ML-r²SCAN predicts that Ba2InAlO5 (P-1) has an optical dielectric constant calculated with r2SCAN of 3.62.

ML-r²SCAN predicts that genthelvite (Zn4Be3Si3O12S) has an electronic part of the relative permittivity (εel) of 3.02.

ML-r2SCAN+U+rVV10 and HSE06 gives CoIBr (Cc) an electronic part of the relative permittivity (εel) of 3.98.

ML-r²SCAN predicts that NaLi2Bi9Te10S5 (C2/m) has an electronic part of the relative permittivity (εel) of 16.7.

ML-PBE0 gives HfTeO4 (Cmmm) an electronic part of the relative permittivity (εel) of 4.84.

ML-HSE gives Rb2SrBeH6 (Pmc21) an electronic part of the relative permittivity (εel) of 2.89.

ML-r²SCAN gives InPbCl3 (R-3) an optical dielectric constant calculated with r2SCAN of 4.14.

ML-r²SCAN gives Cu2ZnF6 (P42/mnm) an electronic part of the relative permittivity (εel) of 2.84.

ML-r2SCAN and r2SCAN+rVV10 gives Hg(ClO3)2 (P21) an electronic part of the relative permittivity (εel) of 3.18.

ML-r2SCAN and HSE06 predicts that LiMnAs (P4/nmm) has an electronic part of the relative permittivity (εel) of 8.4.

ML-HSE predicts that Na2PdH4 (I4/mmm) has an electronic part of the relative permittivity (εel) of 3.17.

ML-r2SCAN and r2SCAN+rVV10 predicts that As2S3 (P21/c) has an electronic part of the relative permittivity (εel) of 6.85.

ML-HSE predicts that Ba2BiF8 (Imm2) has an electronic part of the relative permittivity (εel) of 2.70.

ML-r²SCAN gives Sr6Pb12(OH)4Se15Br2 (C2/m) an optical dielectric constant calculated with r2SCAN of 8.4.

ML-r2SCAN and r2SCAN+rVV10 predicts that Cu2SiTe3 (Fdd2) has an electronic part of the relative permittivity (εel) of 13.7.

ML-r²SCAN predicts that BONH2 (P21/c) has an optical dielectric constant calculated with r2SCAN of 2.60.